Machine-learning estimates, not calculations

| crystal | functional | remark | result |
|---|---|---|---|
| WB2(0001)/NaYS2(0001) | ML-estimated r²SCAN+rVV10 | this method failed a lab check: work of separation | work per unit area to separate the interface into two free surfaces 0.48 J/m^2 |
| Fm-3m CsF(100) on I-4 Cu2ZnSnSe4(100) | ML-estimated r²SCAN+rVV10 | - | work per unit area to separate the interface into two free surfaces 0.24 J/m^2 |
| P4/mmm PdHg(110) on Pnma Sb2S3(100) | ML-estimated r²SCAN+rVV10 | this method failed a lab check: work of separation | work per unit area to separate the interface into two free surfaces 0.67 J/m^2 |
| MoN(10-10)/KZnF3(100) | ML-estimated r²SCAN+rVV10 | this method failed a lab check: work of separation | work per unit area to separate the interface into two free surfaces 1.61 J/m^2 |
| HfB12(110)/Ta6S(100) | ML-estimated r²SCAN+rVV10 | - | work per unit area to separate the interface into two free surfaces 4.47 J/m^2 |
| MoP2(111)/Be(0001) | ML-estimated r²SCAN+rVV10 | - | work per unit area to separate the interface into two free surfaces 2.51 J/m^2 |
| Pnnm FeAs2(001) on Fm-3m CdF2(110) | ML-estimated r²SCAN+rVV10 | - | work per unit area to separate the interface into two free surfaces 1.11 J/m^2 |
| P4/mmm MnPt(101) on Pm-3n V3Si(100) | ML-estimated r²SCAN+rVV10 | - | work per unit area to separate the interface into two free surfaces 4 J/m^2 |
| Sb2TeSe2(0001)/ZnSe(111)A | ML-estimated r²SCAN+rVV10 | - | work per unit area to separate the interface into two free surfaces 0.32 J/m^2 |
| K(110) on top of VSi2(0001) | ML-estimated r²SCAN+rVV10 | this method has passed no lab check, and failed one on pairs that react | reversible work per unit area to separate the interface into two free surfaces 0.81 J/m^2 |
| Ti2GaC(0001)/Pm(0001) | ML-estimated r²SCAN+rVV10 | - | work per unit area to separate the interface into two free surfaces 3.11 J/m^2 |
| La2BiO2(101)/CuTe(001) | ML-estimated r²SCAN+rVV10 | - | work per unit area to separate the interface into two free surfaces 0.75 J/m^2 |
| CuAl(001)/K3Sb(0001) | ML-estimated r²SCAN+rVV10 | this method failed a lab check: work of separation | work per unit area to separate the interface into two free surfaces 1.02 J/m^2 |
| KCl(100)/SiS2(010) | ML-estimated r²SCAN+rVV10 | - | work per unit area to separate the interface into two free surfaces 0.16 J/m^2 |
| CoGa3(111)/Sr(0001) | ML-estimated r²SCAN+rVV10 | - | work per unit area to separate the interface into two free surfaces 1.98 J/m^2 |
| Rb2PbCl6(110)/SrF2(110) | ML-estimated r²SCAN+rVV10 | - | work per unit area to separate the interface into two free surfaces 0.19 J/m^2 |
| AlP(100)/RuSi(100) | ML-estimated r²SCAN+rVV10 | - | work per unit area to separate the interface into two free surfaces 2.58 J/m^2 |
| CoPt(100)/Sn(101) | ML-estimated r²SCAN+rVV10 | - | work per unit area to separate the interface into two free surfaces 3.07 J/m^2 |
| NbB2(0001)/Er(0001) | ML-estimated r²SCAN+rVV10 | - | work per unit area to separate the interface into two free surfaces 4.67 J/m^2 |
| Sr2Ru3O10(100)/NbB(001) | ML-estimated r²SCAN+rVV10 | - | work per unit area to separate the interface into two free surfaces 3.17 J/m^2 |
| Ag3Sn(100)/Ba3P4(010) | ML-estimated r²SCAN+rVV10 | this method failed a lab check: work of separation | work per unit area to separate the interface into two free surfaces 0.86 J/m^2 |
| ZrRh3(111)/Ba3V2O8(0001) | ML-estimated r²SCAN+rVV10 | this method failed a lab check: work of separation | work per unit area to separate the interface into two free surfaces 1.17 J/m^2 |
| Cr2AlC(0001)/TiSi(110) | ML-estimated r²SCAN+rVV10 | - | work per unit area to separate the interface into two free surfaces 4.34 J/m^2 |
| AlB2(10-12)/Ga2Te5(100) | ML-estimated r²SCAN+rVV10 | this method failed a lab check: work of separation | work per unit area to separate the interface into two free surfaces 0.69 J/m^2 |
| Pnma NiGe(001) on I4/mmm TiAl3(112) | ML-estimated r²SCAN+rVV10 | - | work per unit area to separate the interface into two free surfaces 2.65 J/m^2 |
| Ta(110)/LaH2(111) | ML-estimated r²SCAN+rVV10 | - | work per unit area to separate the interface into two free surfaces 2.19 J/m^2 |
| Mo(110) on CoO-ended PtCoO2(01−11) (delafossite structure) | ML-estimated r²SCAN+rVV10 | this method has passed no lab check, and failed one on pairs that react | reversible work per unit area to separate the interface into two free surfaces 3.66 J/m^2 |
| Y3Ge5(001)/LaLuO3(001) | ML-estimated r²SCAN+rVV10 | this method failed a lab check: work of separation | work per unit area to separate the interface into two free surfaces 1.2 J/m^2 |
| Fm-3m CoSi2(110) on Pm-3m SrTiO3(100) | ML-estimated r²SCAN+rVV10 | this method failed a lab check: work of separation | work per unit area to separate the interface into two free surfaces 1.19 J/m^2 |
| TmMg(110)/Nb(100) | ML-estimated r²SCAN+rVV10 | - | work per unit area to separate the interface into two free surfaces 2.9 J/m^2 |
| Fe3C(110)/TaB2(10-11) | ML-estimated r²SCAN+rVV10 | - | work per unit area to separate the interface into two free surfaces 3.6 J/m^2 |
| Pnnm OsP2(101) on P4/nmm BiOBr(001) | ML-estimated r²SCAN+rVV10 | - | work per unit area to separate the interface into two free surfaces 0.25 J/m^2 |